Learned estimates of DFT results for materials that may not exist:

At the ML-r²SCAN level, Ba6OS5 (C2/m) shows a static dielectric constant of 18.6. At the ML model of the study of adsorption in HSE06+D4 (starting from r2SCAN's structures) level, the (100) surface plane of UPd7Hg2 (C2/m) shows an adsorption energy of H by HSE06+D4 of -0.33 eV.